Estimates from a network trained on simulations for materials that may not exist (not first-principles results):

[ML-PBEsol+U] triclinic Ta₂CuO₆ [P1̄, triclinic]: highest polar LO phonon frequency = 920 cm⁻¹